Rough figures, taken from calculations and perturbed at random.

In the approximate DFT (r2SCAN) description of substitutional Mg on the Al, Ga or In site at the In₀.₅Al₀.₅P/In₀.₅Ga₀.₅P(001) heterointerface (0.78×10¹⁴/cm²), the interfacial segregation energy relative to bulk In₀.₅Ga₀.₅P is about 0.06 eV.
We report the approximate DFT (r2SCAN) impurity energy at the interface relative to the Si interior for Pb substituting for Ge or Si at the Si₀.₅Ge₀.₅/Si(110) heterointerface (0.6×10¹⁴/cm²) (remark: the alloy is an ordered stand-in) as about -0.07 eV.
The interfacial segregation energy relative to bulk In₀.₂₅Ga₀.₇₅As obtained with approximate DFT (r2SCAN) for an interstitial copper atom at the interface of In₀.₂₅Ga₀.₇₅As grown on (001)-oriented GaAs (1.56×10¹⁴/cm²) is 0.11 eV.
The approximate DFT (r2SCAN) value of the interfacial segregation energy relative to bulk In₀.₂₅Ga₀.₇₅N for Sn replacing Ga or In at the interface of In₀.₂₅Ga₀.₇₅N grown on GaN(0001) (0.95×10¹⁴/cm²) is -0.08 eV.
The value we adopt for the approximate DFT (r2SCAN) interfacial segregation energy relative to bulk Si₀.₇₅Ge₀.₂₅ of N in place of Ge or Si at the interface of Si0.75Ge0.25 on Si(001) (0.84×10¹⁴ per cm²) (remark: another sort of site lies lower; the alloy is an ordered stand-in; a nearly equal site gives another shift) is -0.01 eV.
What does approximate DFT (r2SCAN) give for the impurity energy at the interface relative to the Si interior of interfacial Cl_i in Si₀.₇₅Ge₀.₂₅/Si(110) (0.6×10¹⁴/cm²) (remark: the alloy is an ordered stand-in)? about -0.15 eV.
Estimated interfacial segregation energy relative to bulk In₀.₅Al₀.₅As for O replacing As or P at the interface of In₀.₅Al₀.₅As grown on InP(001) (1.43×10¹⁴/cm²) (approximate hybrid DFT (HSE06)): about 0.46 eV.
The approximate DFT (r2SCAN) prediction for the interfacial segregation energy relative to bulk Si₀.₅Ge₀.₅ of Se substituting for Ge or Si at the Si₀.₅Ge₀.₅/Si(001) heterointerface (1.69×10¹⁴/cm²) (remark: the alloy is an ordered stand-in) is about -0.07 eV.
Method: approximate DFT (r2SCAN); property: interfacial segregation energy relative to bulk Si₀.₇₅Ge₀.₂₅; structure: interfacial H_i in Si₀.₇₅Ge₀.₂₅/Si(110) (1.19×10¹⁴/cm²) (remark: the alloy is an ordered stand-in); value: 0.0 eV.
In the approximate DFT (r2SCAN) description of interfacial N-site Sb in the In₀.₂₅Ga₀.₇₅N/GaN(0001) heterostructure (2.85×10¹⁴/cm²), the interfacial segregation energy relative to bulk GaN is about -0.56 eV.
Q: What is the approximate DFT (r2SCAN) impurity energy at the interface relative to the Ge interior for Tl in place of Ge or Si at the interface of Ge on Si0.25Ge0.75(001) (0.79×10¹⁴ per cm²) (remark: the alloy is an ordered stand-in)? A: -0.04 eV.
